Predictions of a model fitted to DFT for real and hypothetical materials.

| Crystal | Symmetry | Functional | Result |
|---|---|---|---|
| monoclinic Li3Rh2PuS6 | C2/m, no. 12 | ML-r²SCAN | effective hole mass 6.0 mₑ |
| orthorhombic Nb3RuF19 | Imm2, no. 44 | ML-r²SCAN+rVV10 | effective hole mass 41 mₑ |
| NaBaTbBr6 | P3221 | ML-r²SCAN+rVV10 | effective hole mass 3.9 mₑ |
| monoclinic Ca4Mn4O11 | P21, no. 4 | ML-r²SCAN+U | effective hole mass 12.8 mₑ |
| monoclinic Ti3NbO7N | Cm, no. 8 | ML-r²SCAN | effective hole mass 4.2 mₑ |
| orthorhombic MgV4O10 | Pmm2, no. 25 | ML-r²SCAN+U | effective hole mass 9.6 mₑ |
| Mg6ZrS8 | Fm-3m | ML-r²SCAN | effective hole mass 1.13 mₑ |
| Tc3O4F2 | P42/nmc | ML-r²SCAN+U | effective hole mass 4.0 mₑ |
| tetragonal Ca2Ru2O7 | I-4c2, no. 120 | ML-r²SCAN+rVV10 | effective hole mass 2.85 mₑ |
| orthorhombic Li7Sr2CuN4 | Imm2, no. 44 | ML-r²SCAN | effective hole mass 1.69 mₑ |
| orthorhombic Na2LiZnHg2Cl9 | Pnma, no. 62 | ML-r²SCAN+rVV10, without spin-orbit coupling, averaged at 300 K, over all directions | direction-averaged hole mass 4.4 mₑ |
| monoclinic B16F12 | P21/c, no. 14 | ML-r²SCAN+rVV10 | effective hole mass 1.73 mₑ |
| Ag2PbThS4 | P2/m | ML-r²SCAN+rVV10 | effective hole mass 0.42 mₑ |
| rhombohedral Ba6As2PBr3 | R-3m, no. 166 | ML-r²SCAN+rVV10 | effective hole mass 4.8 mₑ |
| LiErSe2 | R-3m | ML-r²SCAN | effective hole mass 0.73 mₑ |
| tetragonal Ca2WTeO8 | I-4, no. 82 | ML-r²SCAN | effective hole mass 6.2 mₑ |